Surrogate-model predictions

diamond cubic Si (space group Fd-3m), complex formed by C in an interstitial position and vanadium in an interstitial position
functional: ML-predicted HSE06
association energy (E_F at the VBM, isolated defects minus complex): 1.32 eV

zinc-blende GaP, Br substituting for P next to a F_P substitution
functional: ML-estimated HSE06
pair binding energy (Br_P(0) + F_P(-1) → Br_P–F_P(-1)): 1.2 eV

zircon, ZrSiO4, nearest-neighbour configuration of substitutional La on the Si site and a single Cu interstitial
functional: estimated HSE06
binding energy with pair and constituents neutral: 5.2 eV

zinc-blende ZnSe, titanium substituting for zinc beside germanium replacing a zinc atom
functional: ML-predicted HSE06
charge-neutral pair binding energy: 0.23 eV